Estimated by a model fitted to DFT

Within ML-r2SCAN, chlorine diffusing interstitially in 4H-silicon carbide (charge state +3) is found to have a migration barrier of 2.11 eV. Within ML-predicted HSE06, a complex of zirconium-site tungsten and oxygen-site carbon in baddeleyite (zirconia) is found to have an E_b for (C_O–W_Zr) (q = -2) from C_O (q = -2) + W_Zr (q = 0) (positive if bound) of 0.54 eV. A complex of germanium-site platinum and silicon-site boron in zinc-blende Si0.5Ge0.5 (ordered mixed crystal) was studied in ML-predicted HSE06 (remark: shallow levels aren't counted), where its double acceptor level (−2/−1) above E_v equals 1.07 eV. C on O's site next to W on Hf's site in monoclinic HfO2 [P21/c] was studied in ML-HSE06 (remark: shallow levels aren't counted), where its transition level (+4/+6) above E_v equals 2.02 eV. A complex of the chromium interstitial and the chromium interstitial in alpha-alumina was studied in ML-predicted HSE06, where its E_b for (Cr_i–Cr_i) (q = +1) from Cr_i (q = 0) + Cr_i (q = +1) (positive if bound) equals 1.39 eV. Within estimated HSE06, a complex of a nitrogen vacancy and gallium-site strontium in α-gallium nitride (remark: shallow levels aren't counted) is found to have a transition level (0/+2) above E_v of 1.04 eV. A complex of strontium-site zirconium and titanium-site lanthanum in antiferrodistortive strontium titanate was studied in ML-predicted HSE06, where its E_b for (La_Ti–Zr_Sr) (q = +3) from La_Ti (q = +1) + Zr_Sr (q = +2) (positive if bound) equals 0.25 eV. Within estimated HSE06, N on O's site next to a vacancy of Si in Si2N2O [Cmc21] (remark: shallow levels aren't counted) is found to have a transition level (−4/−3) below E_c of 1.47 eV. Within ML-predicted HSE06, a complex of oxygen-site phosphorus and gallium-site calcium in beta-gallium oxide [#12] (remark: shallow levels aren't counted) is found to have a transition level (+2/+4) below E_c of 2.37 eV. Within surrogate HSE06, a complex of the beryllium interstitial and silicon-site sodium in quartz (silica) [#154] is found to have an E_b for E_F at the CBM (positive if bound) of 1.42 eV. Within ML-predicted HSE06, interstitial Li next to interstitial Ni in zinc-blende ZnS [F-43m] is found to have an E_b for (Li_i–Ni_i) (q = +1) from Li_i (q = +1) + Ni_i (q = 0) (positive if bound) of 0.21 eV. A complex of zinc-site silicon and oxygen-site fluorine in wurtzite zinc oxide [#186] was studied in surrogate HSE06, where its E_b for (F_O–Si_Zn) (q = +3) from F_O (q = +1) + Si_Zn (q = +2) (positive if bound) equals -1.35 eV. Within estimated r2SCAN, silicon-vacancy-assisted migration of silicon-site magnesium in diamond-cubic silicon (charge state -1) is found to have a migration barrier of 2.01 eV. Zinc-vacancy-assisted migration of zinc-site zirconium in zinc-blende ZnSe (charge state 0) was studied in estimated r2SCAN, where its migration barrier equals 1.55 eV. A complex of the iron interstitial and zinc-site cadmium in zinc telluride [#216] was studied in ML-predicted HSE06, where its E_b for (Cd_Zn–Fe_i) (q = +2) from Cd_Zn (q = 0) + Fe_i (q = +2) (positive if bound) equals 0.11 eV. Within ML-predicted HSE06, Bi on C's site next to O on C's site in C [Fd-3m] is found to have an E_b for (Bi_C–O_C) (q = 0) from Bi_C (q = 0) + O_C (q = 0) (positive if bound) of 5.08 eV.